None of the values below was calculated or measured; each is a machine-learned estimate of what the named method would yield. Some random noise has been added.

The binding energy (positive if they attract) (between neutral defects) obtained with estimated HSE06 for a complex of oxygen substituting for fluorine and phosphorus substituting for fluorine in calcium difluoride (Fm3̄m) is 2.9 eV.
Estimated HSE06 interstitial trapping energy for a single chlorine interstitial held at a vacancy whose nearest neighbours include two Te in Ge (remark: all defects neutral): about 2.7 eV.
Property: pairing energy for neutral defects (energy cost of separating the pair); system: the (Ni_Si–Cu_Si) defect complex in 4H-silicon carbide (P6₃mc); estimated HSE06 value: about 1.3 eV.
Question: For the Au_i defect at the junction of Pt₂Si (ThH2 type) and Si(111) (remark: an idealized interface), what is the interface segregation energy (lowest-energy interface site minus semiconductor bulk site) in estimated r²SCAN? Answer: -1.24 eV.
For interstitial Zn complexed with a substitutional Sr dopant (Zn_i–Sr_Ge) in α-Ge, estimated HSE06 gives the binding energy (neutral defects, isolated defects minus complex) as 3.10 eV.
As for Cr(110) in contact with VN(110) across an interface containing 8.4 atoms/nm² of carbon (remark: not checked against measurements), the impurity-modified work of separation with estimated r²SCAN comes out at about 2.77 J m-2.
